# ML estimates

When ZrAu4In (space group Cmmm) is calculated with ML-r2SCAN, the formation energy is -0.42 eV per atom.